Surrogate-model predictions (not simulated directly):

Crystal  Space group  Functional  Heat of formation [eV per atom]
C15H18O2  P-1  ML-r²SCAN+rVV10  -0.16
YAl8Co4Pd10Pt6  I4/mmm  ML-DFT (r2SCAN)  -0.76
MnCo2P5O16  I41md  ML-r²SCAN+U  -2.22
Mn2Pd8Pt  C2/m  ML-DFT (r2SCAN)  -0.26
La2CuRhO6  P-1  ML-r²SCAN+U  -2.39
ZrTiZn3Ir4C3  C2/c  ML-DFT (r2SCAN)  -0.40
La3Ta2SiGe5  Pca21  ML-DFT (r2SCAN)  -0.68
Ti6Al5Pt  R3  ML-DFT (r2SCAN)  -0.50